# Estimates from a network trained on simulations for possibly hypothetical materials (not calculations)

ML-r2SCAN meta-GGA run on Ti with Cu in solid solution (600 K) finished: free energy of segregation to grain boundaries = -0.40 eV
ML-r2SCAN meta-GGA run on Cu with Fe in solid solution (700 K) finished: free energy of segregation to grain boundaries = -0.14 eV
ML-r2SCAN meta-GGA run on Ta with As in solid solution (600 K) finished: free energy of segregation to grain boundaries = -1.44 eV
ML-r2SCAN meta-GGA run on O in Cu at 600 K finished: free energy of segregation to grain boundaries = -0.84 eV